Estimates, from a fitted model

# ML-estimated formation enthalpy [eV per atom]; ML-estimated thermal conductivity [W/(m K)]; ML-estimated point of fusion [K]
Au6Re, 0.20 25.8 1200
ErFeS3 (Pnma), -1.4 1.71 1500
RuNb3, -0.23 32.3 2200
CaO3, -1.7 2.62 1100
TbBrO, -3.3 3.14 1700
NdKRb2Br6, -2.1 0.60 970
Hf5Si3, -0.8 18.0 2800
SiPdF6, -2.7 4.04 770
CoSBr, -0.56 4.77 920
AlMgSiO4F (C2/c, no. 15), -3.4 6.9 1800
Sc1.54Ir2In0.46, -0.9 54 2200
OCSN, 0.08 2.88 310
Mo4Cu2In2Hf2O21, -2.2 2.03 1500
BiBa, -1.0 3.83 1400
Tm2Se5S13, -0.50 1.31 620
CdCl, -1.0 1.27 680
SmFe0.05Co0.95O2.982, -2.6 4.04 2000
Nb2Mg3Ge3F28, -3.1 2.01 660
W2Y2O9, -3.0 3.37 1900
Ag3Y, -0.23 42.3 1200
V9N, -0.29 18.5 1900
Sm2BaSI2O8, -2.6 1.10 1500
W3MoZn6N10, -0.38 8.0 1700
SrAs, -1.2 2.12 1600